Crystal, Symmetry, System, Functional, ΔE_f [eV]
CaTcO₃, Pnma, "neutral Vac(O), O-rich", ML-HSE06, 4.71
CdSiAsP, I2₁2₁2₁, "neutral Vac(P), P-rich", ML-r²SCAN, 2.90
Y₂Au₃As, Fmmm, "neutral Vac(Y), Y-rich", ML-r²SCAN, 3.48
AuAl₅S₈, P4̄2m, "neutral Vac(Au), Au-rich", ML-r²SCAN+rVV10, 0.21
YMo2N3, P2/m, "neutral N vacancy, N-rich", ML-r²SCAN, 1.72
Ca2Al3GaRh18, Pnma, "neutral Rh vacancy, Rh-rich", ML-r²SCAN, 0.72
Y₂Mn₃W₃O₁₈, R32, "neutral Vac(O), O-rich", ML-r²SCAN+rVV10, 2.69
Y₆GaSe₅, C2/m, "neutral Vac(Ga), Ga-rich", ML-r²SCANh, 2.74
Ba2HgI6, P21/c, "neutral I vacancy, I-rich", ML-r²SCAN+rVV10, 1.59
KC₆, P6/mmm, "neutral Vac(K), K-rich", ML-r²SCAN, 0.91
ZnO, I4/mcm, "neutral Zn vacancy, Zn-rich", ML-r²SCAN, 5.20
CuCa₃O₆, R3, "neutral Vac(O), O-rich", ML-r²SCAN, -0.07